ML-r2SCAN+U+rVV10 predicts that NiGe2O5 (P63/mmc) has a min(E_non-FM) − E_FM of -9 meV per magnetic atom.

ML-r2SCAN with HSE06 band edges predicts that a N_Ga center in ordered Ga0.75Al0.25N (I-42m) (Δμ at the growth limit of lowest defect ΔH_f) (remark: further charges may be stable) has a defect formation energy ΔH_D,q (q = +2, E_F = E_V) of 6.29 eV.

ML-r²SCAN predicts that Hf2LaPt4Al2 (C2/m) has a reflectivity at 650 nm of 54.2 %.

ML-r²SCAN predicts that Ta3Ru4In (Pmmm) has a ρλ product along the least favorable axis of 39.2 ×10⁻¹⁶ Ω m².